Approximate values from a learned model.

Crystal  Space group  Functional  Result
Ba2AuTaO6  I4/mmm  ML-r²SCAN+U  hole eff. mass 1.60 m₀
Ho₅I₉Br₆  P2₁3  ML-r²SCAN+rVV10  hole eff. mass 5.7 m₀
Cd₂Mg₃CaGe₆As₆P₆  P1̄  ML-r²SCAN+rVV10  hole eff. mass 0.48 m₀
Zn₂PbSrF₈  I4̄  ML-DFT-r2SCAN  hole eff. mass 4.7 m₀
Ti₆Cs₂O₁₃  C2/m  ML-DFT-r2SCAN  hole eff. mass 8.6 m₀
VMg₆Na₃Te₃Se₇  Cm  ML-r²SCAN+rVV10  hole eff. mass 1.21 m₀
LaAg₂CsCl₆  Pnnm  ML-r²SCAN+rVV10  hole eff. mass 2.26 m₀
RhScSrS₄  Pnma  ML-r²SCAN+rVV10  hole eff. mass 1.14 m₀
KSb₂O₈P  C2/c  ML-DFT-r2SCAN  hole eff. mass 7.4 m₀
pyrochlore lutetium stannate  -  ML-DFT-r2SCAN  hole eff. mass 1.78 m₀
ZnBiLaO₄  Pca2₁  ML-r²SCAN+rVV10  hole eff. mass 1.68 m₀
BaGeOF4  Pbcm  ML-DFT-r2SCAN  hole eff. mass 3.21 m₀
NpScBa₂O₆  P4̄m2  ML-DFT-r2SCAN  hole eff. mass 8.9 m₀
V₄CrNaO₁₂  C2/c  ML-r²SCAN+U  hole eff. mass 11.5 m₀
BiCdF₅  Ccc2  ML-DFT-r2SCAN  hole eff. mass 3.6 m₀
NbInSr₂N₄  Pmn2₁  ML-DFT-r2SCAN  hole eff. mass 1.99 m₀
NpPO2Cl6  P21/c  ML-r²SCAN+rVV10  hole eff. mass 28.9 m₀
K2CdO2  P21/c  ML-DFT-r2SCAN  hole eff. mass 6.5 m₀
Hg2CdZnS4  I-42m  ML-HSE06 with spin-orbit coupling where it matters, averaged at 300 K, over all directions  avg. mh* at the HSE06 level 0.79 m₀
HfBeBa₂S₅  Cmc2₁  ML-DFT-r2SCAN  hole eff. mass 1.21 m₀
LaO₂H  P2₁/m  ML-DFT-r2SCAN  hole eff. mass 1.80 m₀
double perovskite AgKCs₂F₆  -  ML-DFT-r2SCAN  hole eff. mass 10.4 m₀
InYSe₃  Pnma  ML-r²SCAN+rVV10  hole eff. mass 0.84 m₀
TaGaCaO₅  C2/c  ML-DFT-r2SCAN  hole eff. mass 2.83 m₀